Surrogate-model predictions

Compound  Theory  Interfacial work of separation [J m⁻²]
Fd-3m LuRh2(111) on P63/mmc V2AlC(0001)  surrogate r2SCAN+rVV10  5.2